Zr7Be4SnB4O4 (space group I4/m) by ML-DFT (r2SCAN) => intrinsic resistivity at 300 K 34.2 uOhm cm
monoclinic PdIn$_{7}$As$_{8}$S$_{32}$(31-2) surface (space group C2), from the bulk band edges by ML-hybrid DFT (HSE06) => ionization potential 6.54 eV
monoclinic Rb$_{2}$LaAcSe$_{4}$ (space group P2/m), for T = 300 K by ML-r2SCAN+rVV10 => monoisotopic lattice thermal conductivity 2.17 W/m-K
monoclinic AgMnIn$_{2}$As$_{4}$ (space group Pc) by ML-r2SCAN+rVV10 => E$_{form}$ -0.16 eV per atom
amorphous Zr0.6Be0.4O1.6 on GaN by ML-r2SCAN with hybrid band edges (remark: a learned potential made the glass; this method failed a lab check) => electron injection barrier 1.66 eV
orthorhombic ordered Sn$_{0.25}$Ge$_{0.25}$Si$_{0.5}$ (space group Pna2$_{1}$) by ML-DFT (r2SCAN) => estimated band gap E$_{g}$ 0.60 eV
a-Tm$_{0.9}$La$_{0.1}$O$_{1.5}$–InP interface by ML-r2SCAN with hybrid band edges (remark: a learned potential made the glass; this method failed a lab check; 4f levels left out) => electron injection barrier 2.40 eV
amorphous SiO$_{2}$/HfO$_{2}$ interface modified by an oxide layer of 50 at.% V and 50 at.% Zr on a cation basis by ML-DFT (r2SCAN) (remark: a learned potential made the glass; this method failed a lab check; the HfO2 is largely crystalline) => gate threshold voltage shift -0.164 V
Sr3Mg2V3O12 (space group I41/acd) by ML-hybrid DFT (HSE06) => estimated band gap E$_{g}$ 2.03 eV
Zn-doped Pd at 400 K by ML-DFT (r2SCAN) => segregation free energy at grain boundaries (ΔF$_{seg}$) -0.12 eV
MnTiO4 (space group Cc) by ML-r2SCAN+U => E$_{form}$ -2.54 eV per atom
monolayer GaTe on TaN(110) by ML-r2SCAN+rVV10 with HSE06 band edges (remark: this method failed a lab check) => Schottky barrier to the conduction band 0.66 eV
BaMg3Ni2O6 (space group P42/mmc) by ML-r2SCAN+U => effective mass (holes) 2.39 m_e
rhombohedral ordered Hf$_{0.75}$Ti$_{0.25}$Te$_{2}$ (space group R-3m), neutral hafnium monovacancy (V$_\text{Hf}$), Hf-rich chemical potentials by ML-r2SCAN+rVV10 => formation energy E$_{f}$ 4.79 eV
cubic Cu$_{3}$Ga(211) surface (space group Pm-3m) by ML-DFT (r2SCAN) => γ$_{surf}$ 1.49 J/m^2
ZrTi3O8 (space group P-1), Zr and Ti on each other's sites, charge: 0 by ML-DFT (r2SCAN) => antisite pair formation energy (nearby sites) -0.08 eV
cubic NiAl (110)/cubic NdPt$_{2}$ (100) stack by ML-r2SCAN+rVV10 (remark: this method failed a lab check) => W$_{sep}$ 2.90 J/m^2
cubic Hf$_{7}$Si (space group P-43m) by ML-DFT (r2SCAN) => estimated band gap E$_{g}$ 0.00 eV
Zr3TaMn4 (space group P4/mmm) by ML-DFT (r2SCAN) => estimated band gap E$_{g}$ 0.00 eV
monolayer GaTe on Ni(100) by ML-r2SCAN+rVV10 => work of adhesion W$_{adh}$ for rigid separation 1.36 J/m^2
fluorite-type ThO$_{2}$ (111) with a Pd (111) overlayer by ML-r2SCAN+rVV10 with HSE06 band edges => Schottky barrier to the conduction band 3.15 eV
rhombohedral GeSb$_{2}$S$_{4}$ (space group R-3m), neutral germanium monovacancy (V$_\text{Ge}$), Ge-rich chemical potentials by ML-r2SCAN+rVV10 => formation energy E$_{f}$ 0.50 eV
Ti-ended 312 MAX-type Ti$_{3}$AlC$_{2}$ (0001) with a CuAu (101) overlayer by ML-r2SCAN+rVV10 (remark: this method failed a lab check) => W$_{sep}$ 4.18 J/m^2
Nb$_{3}$Al on an a-ZrO$_{2}$ substrate, with 2 O/nm² at the interface by ML-DFT (r2SCAN) (remark: a learned potential made the glass) => work of adhesion W$_{ad}$ for rigid separation 3.23 J/m^2
hexagonal copper scandium oxide (CuScO$_{2}$) (space group P6$_{3}$/mmc), nitrogen dopant on an oxygen site (N$_\text{O}$) by ML-r2SCAN with HSE06 band edges (remark: further charges may be stable) => acceptor ionization energy (0/1-) 0.72 eV
tetragonal GaHfS(112) surface (space group P4/nmm) by ML-DFT (r2SCAN) => γ$_{surf}$ 1.09 J/m^2
double perovskite Sr$_{2}$SmSbO$_{6}$ by ML-DFT (r2SCAN) => effective mass (holes) 5.0 m_e
Ra2NaGeClO4 (space group R-3m) by ML-r2SCAN+rVV10 => elastic shear modulus 32.9 GPa
Ni2TiO4 (space group Fd-3m) by ML-DFT (r2SCAN) => clamped-ion permittivity ε$_{∞}$ computed with the r2SCAN functional 5.25
tetragonal Hf$_{3}$Te$_{2}$ (space group I4/mmm), Te–Hf antisite pair, charge: 0 by ML-DFT (r2SCAN) => antisite pair formation energy (nearby sites) 3.64 eV
orthorhombic ZnInON(111) surface (space group Pca2$_{1}$), from the bulk band edges by ML-hybrid DFT (HSE06) => ionization potential 5.98 eV
interface of Ba$_{0.5}$Ca$_{0.5}$Zr$_{0.5}$Hf$_{0.5}$O$_{3}$ with SrSn$_{0.25}$Hf$_{0.75}$O$_{3}$, strained to SrHf$_{0.5}$Sn$_{0.5}$O$_{3}$ (001) by an ML model of a dielectric-dependent hybrid + SOC (remark: this method failed a lab check) => conduction band step from the first layer to the second layer 0.74 eV